monoclinic Gd₄Ti₃CO₁₄ (#12) by ML-HSE06, on the structure from r²SCAN, of the electrons alone, at long wavelengths => refractive index n 2.10
rhombohedral La₂Ni₃InGa₄ (#155) by ML-DFT-r2SCAN => elastic stiffness constant C44 42.4 GPa
orthorhombic RbAgSeO₄ (#58) by ML-DFT-r2SCAN => energy spacing of the two uppermost valence bands 0.001 eV
Ca₂Sn(101)/Ca₄As₂O(001) by ML-r²SCAN+rVV10 with HSE06 band edges => CBO (Ca₂Sn − Ca₄As₂O) -0.03 eV
orthorhombic BaMgGe (#62) by ML-DFT-r2SCAN => vibrational contribution to the free energy at 50 K 23.4 meV/atom
rhombohedral KTbS₂ (#166), F_S by ML-DFT-HSE06 (remark: further charges may be stable; 4f levels left out) => (+/0) defect level below the bottom of the conduction band 0.06 eV
Co3Al2Si (P4/mmm) by ML-DFT-r2SCAN => ω_p,min 4.46 eV
orthorhombic Zr₃AsS₂ (#71) by ML-DFT-r2SCAN => maximum ρλ over the transport axes 16.6 ×10⁻¹⁶ Ω m²